Surrogate-model predictions

With estimated r2SCAN+rVV10, we obtain for BaSnO3(100) with a Co2MnSn(100) overlayer (remark: this method failed a lab check: work of separation) a work of separation of 3.1 J/m^2.

With estimated r2SCAN+rVV10, we obtain for R-3m Ti5Al2C3(0001) on Fm-3m Ca(111) a work of separation of 2 J/m^2.

With estimated r2SCAN+rVV10, we obtain for IrO2(100) with a Pd3B(001) overlayer a work of separation of 2.6 J/m^2.

With estimated r2SCAN+rVV10, we obtain for In(101) bonded to LaOCl(001) (remark: this method failed a lab check: a work of adhesion's change between two substrates) a work of separation of 0.3 J/m^2.

Calculations on R-3m Sb(0001) on P63/mmc Pt2B(10-10) with estimated r2SCAN+rVV10 yield a work of separation of 1.2 J/m^2.

Calculations on P42/mnm TaO2(101) on Fd-3m LiZn(111) with estimated r2SCAN+rVV10 yield a work of separation of 1.4 J/m^2.

Calculations on Al(001) bonded to Sn-terminated SrSnO3(010) with estimated r2SCAN+rVV10 (remark: this method failed a lab check: a work of adhesion's change between two substrates) yield a work of separation of 2.3 J/m^2.

With estimated r2SCAN+rVV10, we obtain for CaTe(100) with a HgI2(001) overlayer a work of separation of 0.4 J/m^2.

Calculations on Fm-3m Be2C(111) on Immm Na2PtO2(011) with estimated r2SCAN+rVV10 yield a work of separation of 0.8 J/m^2.

With estimated r2SCAN+rVV10, we obtain for Fm-3m NdTe(100) on P63/mmc Ti(10-10) a work of separation of 2.2 J/m^2.

With estimated r2SCAN+rVV10, we obtain for SnO(001) with a Pd4S(100) overlayer (remark: this method failed a lab check: work of separation) a work of separation of 2 J/m^2.

Calculations on CaWO4(001) with a MoSi2(101) overlayer with estimated r2SCAN+rVV10 (remark: this method failed a lab check: work of separation) yield a work of separation of 0.6 J/m^2.